Read every value below as a machine-learned estimate of what the stated method would give, not as a calculation or measurement. Some random noise has been added.

Result for one Mn atom in an interstitial position added to the vacancy-dopant cluster As4V in germanium (remark: all defects neutral), ML-predicted HSE06 level, interstitial trapping energy: about 3.0 eV.
We report the ML-predicted HSE06 binding energy (separated minus paired, all defects neutral) for one Ga atom in place of a host Ge atom with one Au atom in an interstitial position as its nearest neighbour in Ge as 0.82 eV.
Evaluating the total complex binding energy (summed formation energies of the neutral constituents minus that of the neutral cluster) for a single As3MgV defect in germanium with ML-predicted HSE06 gives about 6.01 eV.
In ML-predicted HSE06, the total cluster binding energy associated with a dopant-vacancy complex of composition B2Ga2V in silicon (remark: all defects neutral) is 3.8 eV.
If ML-predicted HSE06 is used for the vacancy-dopant cluster In2PV in germanium, the resulting full dissociation energy (cost of separating the cluster into a vacancy and individual dopants, all neutral) is about 3.29 eV.
Next is the O interstitial immediately neighbouring the Hf_Si substitutional defect in SiGe, ordered as zinc blende (the real alloy is random), where ML-predicted HSE06 puts the binding energy (energy released when two neutral defects form a neutral pair) at about 1.85 eV.
For a system consisting of the vacancy-centred N2V cluster in Ge with an extra Hf atom between lattice sites attached, the ML-predicted HSE06 interstitial binding energy (relative to the existing neutral cluster and a distant neutral interstitial, positive if bound) is 5.4 eV.
Checked the ML-predicted HSE06 total association energy (energy released when the vacancy and all dopants come together, all species neutral) for a vacancy with two Sb and one Mg on neighbouring lattice sites in Ge and got 5.0 eV.
